# Neural-network predictions for real and hypothetical materials (not calculations)

formula, symmetry, theory, Im ε_inter at ħω = 5 eV
rhombohedral Ge1 Sr4 Zn3, R-3m, ML-r2SCAN, 3.80
CuMnAl2As4, I-42m, ML-r2SCAN, 9.2
tetragonal Ce1 N2 Pu1 Se1, I4mm, ML-r2SCAN, 8.22
hexagonal B1 Ta4 Zr9, P6_3/mmc, ML-r2SCAN, 9.6
tetragonal Ca1 In12 La3, P4/mmm, ML-r2SCAN, 6.87
orthorhombic In1 La2 S3 Se6 Y12, Immm, ML-r2SCAN, 5.54
MgSc6Sn, P4/mmm, ML-r2SCAN, 6.60
orthorhombic Au2 Ga3 Y1, Cmcm, ML-r2SCAN, 6.10
tetragonal Al1 Pd3 Pt4, I4/mmm, ML-r2SCAN, 5.05
tetragonal Al7 Au1 Sr2, P-4m2, ML-r2SCAN, 4.53
orthorhombic In1 S4 Y6, Cmcm, ML-r2SCAN, 4.68
Ba8RhAg2, C2/m, ML-r2SCAN, 2.06
tetragonal Cu2 Pt6 Sr1, P4/mmm, ML-r2SCAN, 5.22
tetragonal Lu1 Sb4 Sr2, I4/mmm, ML-r2SCAN+rVV10, 7.87
La2Te8P2Pd5Rh3, P-6m2, ML-r2SCAN, 8.09
Nb3MgMn4, P4/mmm, ML-r2SCAN, 10.6
tetragonal Sr1 Te9 Zr4, I4/mcm, ML-r2SCAN, 8.7
trigonal Hf3 N4 Y2, P-3m1, ML-r2SCAN, 5.12
cubic Ba6 O1 Zn6, Fd-3m, ML-r2SCAN, 3.51
ThPd3Au4, P4mm, ML-r2SCAN, 7.64
monoclinic La6 Ni1 S5, C2/m, ML-r2SCAN+rVV10, 5.47
hexagonal Cu2 Sb1 Se2, P6_3/mmc, ML-r2SCAN+rVV10, 6.24
CaPd4Bi12, Im-3, ML-r2SCAN+rVV10, 5.36
orthorhombic Co2 Fe1 Pt2, Amm2, ML-r2SCAN, 6.27